Estimated by a model fitted to DFT

Formula  Method  Remark  Work of separation [J/m²]
Fe(110) in contact with KCl(001)  ML-estimated r²SCAN+rVV10  this method failed a lab check: a work of adhesion's change between two substrates  0.44
Pm-3n Cr3Si(111) on Fm-3m ZrO2(111)  ML-estimated r²SCAN+rVV10  this method failed a lab check: work of separation  3
monoclinic Ga2Se3(010) with a cubic TiRu(100) overlayer  ML-estimated r²SCAN+rVV10  this method failed a lab check: work of separation  2.45
cubic SrTiO3(100) with a cubic Co3O4(100) overlayer  ML-estimated r²SCAN+rVV10  -  2.36
orthorhombic RbO(011) with a hexagonal Cd(10-11) overlayer  ML-estimated r²SCAN+rVV10  this method failed a lab check: work of separation  0.43
trigonal MgBr2(0001) with a cubic BP(111)B overlayer  ML-estimated r²SCAN+rVV10  -  0.22
Pm-3m NiAl(111) on Im-3m Ta(110)  ML-estimated r²SCAN+rVV10  -  4.31
cubic BaSnO3(110) with a hexagonal MoC(10-10) overlayer  ML-estimated r²SCAN+rVV10  this method failed a lab check: work of separation  2.15
Pm-3m LaSn3(100) on I41/amd MoB(001)  ML-estimated r²SCAN+rVV10  -  2.4
cubic RuTe2(110) with a cubic Li2AgSb(110) overlayer  ML-estimated r²SCAN+rVV10  -  1.2
cubic LaZn(100) with an orthorhombic Ti6Ge5(010) overlayer  ML-estimated r²SCAN+rVV10  -  2.75
orthorhombic VB(010) with a cubic YNi2(110) overlayer  ML-estimated r²SCAN+rVV10  -  4.5
cubic CdTe(100) with a cubic PmPo(100) overlayer  ML-estimated r²SCAN+rVV10  this method failed a lab check: work of separation  0.98
orthorhombic TiSi(001) with a cubic NbN(100) overlayer  ML-estimated r²SCAN+rVV10  -  2.36
W(110) (Pm-3n) with a cubic MgPd(110) overlayer  ML-estimated r²SCAN+rVV10  -  3.44
Na(110) in contact with W2C(111)  ML-estimated r²SCAN+rVV10  this method has passed no lab check, and failed one on pairs that react  1.43
cubic BP(110) with a hexagonal Zn(0001) overlayer  ML-estimated r²SCAN+rVV10  this method failed a lab check: work of separation  1.28
tetragonal FePt(001) with a tetragonal Pd4S(001) overlayer  ML-estimated r²SCAN+rVV10  -  4.09
Fm-3m NiSi2(111) on Pmmn Cu3Al(001)  ML-estimated r²SCAN+rVV10  -  2.49
cubic BeS(100) with a rhombohedral PdCoO2(01-15) overlayer  ML-estimated r²SCAN+rVV10  this method failed a lab check: work of separation  2.15
cubic NdTe(100) with an orthorhombic AuSn4(010) overlayer  ML-estimated r²SCAN+rVV10  -  1.21
cubic Pd(100) with a hexagonal VB2(10-11) overlayer  ML-estimated r²SCAN+rVV10  -  4.06
orthorhombic Li2PdO2(001) with an orthorhombic CaTi2O4(001) overlayer  ML-estimated r²SCAN+rVV10  this method failed a lab check: work of separation  1.97
monoclinic YTaO4(001) with an orthorhombic Ti6Ge5(010) overlayer  ML-estimated r²SCAN+rVV10  this method failed a lab check: work of separation  1.39
Rh(001) on NaTaO3(001) (orthorhombic perovskite structure)  ML-estimated r²SCAN+rVV10  this method failed a lab check: a work of adhesion's change between two substrates  1.39
Mo(110) in contact with baddeleyite-structured HfO2(001)  ML-estimated r²SCAN+rVV10  this method failed a lab check: a work of adhesion's change between two substrates  2.14
tetragonal BaS3(001) with a cubic ThNiSn(110) overlayer  ML-estimated r²SCAN+rVV10  -  2.43
cubic AlSb(110) with a tetragonal NbPd3(112) overlayer  ML-estimated r²SCAN+rVV10  this method failed a lab check: work of separation  2.17
trigonal Ti2O(01-11) with a hexagonal TaS2(0001) overlayer  ML-estimated r²SCAN+rVV10  -  2.58
orthorhombic Au2O3(110) with a tetragonal HfSiS(001) overlayer  ML-estimated r²SCAN+rVV10  this method failed a lab check: work of separation  1.88
tetragonal Ga2Te5(121) with a cubic V(110) overlayer  ML-estimated r²SCAN+rVV10  this method failed a lab check: work of separation  3.18
AgMg(110) on LiNbO3(11−20) (lithium niobate structure)  ML-estimated r²SCAN+rVV10  this method failed a lab check: a work of adhesion's change between two substrates  1.2